# Estimates from a network trained on simulations

| Formula | Space group | Case | Method | Remark | Result |
|---|---|---|---|---|---|
| Ga3AsTeSe2 | Cm | (110)-oriented surface | ML-r²SCAN+rVV10 | - | surface energy σ 0.6 J/m^2 |
| La4RhCu3 | P4/mmm | - | ML-r²SCAN | - | formation energy -0.3 eV/atom |
| Rb2SiCl6 | Fm-3m | - | ML-r²SCAN+rVV10 | - | effective mass of a hole (m*h) 2.2 m0 |
| UZrC2 | R-3m | U vacancy migration, path: the easiest | ML-r²SCAN on a learned potential's paths | - | migration barrier 2.8 eV |
| C9H11CdClN6O | P-1 | interstitial O | ML-HSE | further charges may be stable | donor level (+/0) above Ev 0.7 eV |
| Ca4TiIn2O11 | P-3m1 | - | ML-r²SCAN | - | electronic contribution to the dielectric constant from r2SCAN 4.2 |
| Ca2Pt3AuSn4 | P-4m2 | (112) surface | ML-r²SCAN | - | surface energy σ 0.8 J/m^2 |
| zinc thioaluminate | R32 | neutral Al vacancy, Al-rich | ML-r²SCAN+rVV10 | - | E_f 5.2 eV |
| Pd6InBi11 | Pmm2 | - | ML-r²SCAN | - | formation energy -0.2 eV/atom |
| Ba0.5Ca0.5Zr0.25Sn0.75O3–Ba0.5Sr0.5TiO3 heterointerface grown on KTaO3(001) | - | - | an ML model of a dielectric-dependent hybrid + SOC | this method failed a lab check | conduction band offset of Ba0.5Sr0.5TiO3 with respect to Ba0.5Ca0.5Zr0.25Sn0.75O3 -1.2 eV |
| Fm-3m Ag(110) on Fm-3m TbAs(100) | - | - | ML-r²SCAN+rVV10 | this method failed a lab check | W_sep 1.4 J/m^2 |
| Sr3Hf on amorphous HfSiO4 | - | - | ML-r²SCAN | a learned potential made the glass | W_sep (unrelaxed) 2.7 J/m^2 |